crystal & symmetry & case & method & result \\
\hline
Nb₆RhPt intermetallic & Pm3̄, No. 200 & (210)-oriented surface & ML-RPBE & DFT-RPBE OH adsorption energy -1.62 eV \\
Fe₉CoSb₂₁Pd₂ (0001) & P3, No. 143 & - & ML-RPBE & DFT-RPBE CO adsorption energy -1.16 eV \\
KOs2B2 & Fddd & (011) surface & ML-RPBE & energy of hydrogen adsorption with the revised Perdew–Burke–Ernzerhof (RPBE) functional -0.69 eV \\
LaRuSb₂ (lanthanum ruthenium antimonide) & P4/nmm, No. 129 & (100)-oriented surface & ML-RPBE & energy of hydrogen adsorption with the revised Perdew–Burke–Ernzerhof (RPBE) functional -0.53 eV \\
Ni₇PdGe₈ (nickel palladium germanide) & P1̄, No. 2 & (101̄)-oriented surface & an ML model of the study of adsorption in HSE06+D4 (starting from r2SCAN's structures) & energy change on sulfur adsorption using the HSE06 hybrid functional with Grimme's D4 dispersion -1.12 eV \\
Zn3In10B5Au2 & I4mm & (100) surface & ML-r²SCAN & H adsorption energy (r2SCAN) -0.17 eV \\
ordered NbMg₁.₅Zn₀.₅ (0001) & P6₃/mmc, No. 194 & - & ML-RPBE & DFT-RPBE CO adsorption energy -1.51 eV \\
Sr₂Sn₃O₈ (strontium tin oxide) & C2/m, No. 12 & (100)-oriented surface & an ML model of the study of adsorption in HSE06+D4 (starting from r2SCAN's structures) & HSE06-D4 adsorption energy of CO -0.49 eV \\
La₅Y₃ intermetallic & P4/mmm, No. 123 & (110)-oriented surface & ML-RPBE & energy of hydrogen adsorption with the revised Perdew–Burke–Ernzerhof (RPBE) functional -0.79 eV \\
Cd₂SnSe₄ (cadmium tin selenide) & I4̄2m, No. 121 & (001)-oriented surface & ML-RPBE & energy of nitrogen adsorption with the revised Perdew–Burke–Ernzerhof (RPBE) functional 2.45 eV \\
Cs₂HgSnTe₄ (cesium mercury tin telluride) & I4̄2m, No. 121 & (110)-oriented surface & an ML model of the study of adsorption in HSE06 (starting from r2SCAN+rVV10's structures) & E_ads of CO (HSE06) -0.16 eV \\
Sc9AlGa2N3 & Cmcm & (130) surface & an ML model of the study of adsorption in HSE06 (starting from r2SCAN's structures) & E_ads of CO (HSE06) -2.72 eV \\
molybdenum mononitride (0001) & P6̄m2, No. 187 & - & an ML model of the study of adsorption in HSE06 (starting from r2SCAN+rVV10's structures) & ΔE_O* (HSE06) -1.20 eV \\
Ni₁₂Ag₆CrTe₁₂ (nickel silver chromium telluride) & P1̄, No. 2 & (010)-oriented surface & ML-RPBE & energy of carbon adsorption with the revised Perdew–Burke–Ernzerhof (RPBE) functional 3.70 eV \\
Fe₃Co intermetallic & P2/m, No. 10 & (011)-oriented surface & ML-r²SCAN & F adsorption energy (r2SCAN) -1.33 eV \\
Sr7CaZn8In7Pt11 & R3m & (11-20) surface & ML-RPBE & DFT-RPBE CH₃ adsorption energy 0.73 eV \\
CaNi2As2 & I4/mmm & (001) surface & ML-r²SCAN & adsorption energy of H₂O calculated with the r²SCAN functional -0.78 eV \\
YAl₂Cd₂Sb₂Pt₁₉ (001) & P4/mmm, No. 123 & - & ML-RPBE & DFT-RPBE OH adsorption energy 0.45 eV \\
Hf₃AgSi₃ (hafnium silver silicide) & C2/m, No. 12 & (001)-oriented surface & ML-BEEF-vdW, on RPBE's structures & ΔE_CO* (BEEF-vdW) -1.17 eV \\
Cr₉La₈ intermetallic & P1, No. 1 & (100)-oriented surface & ML-RPBE & energy of oxygen adsorption with the revised Perdew–Burke–Ernzerhof (RPBE) functional -2.79 eV \\
In3ScS2 & Immm & (001) surface & ML-RPBE & energy of hydrogen adsorption with the revised Perdew–Burke–Ernzerhof (RPBE) functional 0.50 eV \\
MnNi₃Si₈ (manganese nickel silicide) & Pm3̄m, No. 221 & (111)-oriented surface & ML-RPBE & DFT-RPBE CO adsorption energy -0.64 eV \\
aluminium orthovanadate (010) & Cmcm, No. 63 & - & an ML model of the study of adsorption in HSE06+D4 (starting from r2SCAN's structures) & energy change on oxygen adsorption using the HSE06 hybrid functional with Grimme's D4 dispersion 3.71 eV \\
Ca₂ScAlO₅ (calcium scandium aluminum oxide) & Ima2, No. 46 & (010)-oriented surface & an ML model of the study of adsorption in HSE06 (starting from r2SCAN's structures) & ΔE_S* (HSE06) -0.08 eV \\
NiIrBi & Pnma & (210) surface & ML-RPBE & DFT-RPBE CO adsorption energy -1.82 eV \\
Cs₂Li₄O₃ (cesium lithium oxide) & I4/mmm, No. 139 & (112)-oriented surface & ML-r²SCAN & H adsorption energy (r2SCAN) -0.38 eV \\
Mg3Sb8Te8Pt3 & R-3 & (21-31) surface & ML-RPBE & energy of hydrogen adsorption with the revised Perdew–Burke–Ernzerhof (RPBE) functional -0.03 eV \\
TlPrS₂ (thallium praseodymium sulfide) & R3̄m, No. 166 & (0001)-oriented surface & ML-r²SCAN & H adsorption energy (r2SCAN) 1.40 eV \\
YNiIrAs₂ (yttrium nickel iridium arsenide) & P4/nmm, No. 129 & (101)-oriented surface & ML-RPBE & DFT-RPBE CO adsorption energy -1.32 eV \\
Ti₁₅Pb₁₆GeO₄₈ (112) & I4/mmm, No. 139 & - & an ML model of the study of adsorption in HSE06+D4 (starting from r2SCAN's structures) & energy change on hydrogen adsorption using the HSE06 hybrid functional with Grimme's D4 dispersion -0.31 eV \\
Mn₅S₄ (manganese sulfide) & I4/m, No. 87 & (110)-oriented surface & ML-r²SCAN & H adsorption energy (r2SCAN) 0.51 eV \\